Surrogate-model predictions (not simulated directly):

ML-r2SCAN run on Mg2Ga2S5 (P-3m1), (0001) surface finished: VBM depth below vacuum = 5.73 eV
ML-r2SCAN run on Mn6Co2O9 (2-1-12) surface (P-31m, #162) finished: VBM depth below vacuum = 3.98 eV
ML-r2SCAN run on lanthanum monosilicate (La2SiO5) (Pnma, #62), (210) surface plane finished: VBM depth below vacuum = 6.03 eV
ML-r2SCAN run on MgAl3Sb3S (010) surface (Pmn21, #31) finished: VBM depth below vacuum = 4.97 eV
ML-r2SCAN run on YIrN2 (0001) surface (R-3m, #166) finished: VBM depth below vacuum = 3.24 eV
ML-r2SCAN run on TiO(SeO4) (P212121, #19), (100) surface plane finished: VBM depth below vacuum = 8.85 eV
ML-r2SCAN run on Zr3Bi2O5Cl5 (P21/m), (001) surface finished: VBM depth below vacuum = 4.48 eV
ML-r2SCAN+U run on SrCaNiF6 (P-31c), (11-20) surface finished: VBM depth below vacuum = 7.09 eV
ML-r2SCAN run on Hf2N2IBr (P21/m), (101) surface finished: VBM depth below vacuum = 6.02 eV
ML-r2SCAN run on KInSe (101) surface (Pnma, #62) finished: VBM depth below vacuum = 3.18 eV
ML-r2SCAN+rVV10 run on TlPSeO2 (110) surface (Immm, #71) finished: VBM depth below vacuum = 5.81 eV
ML-r2SCAN+rVV10 run on SrZnSnS4 (110) surface (Ama2, #40) finished: VBM depth below vacuum = 6.52 eV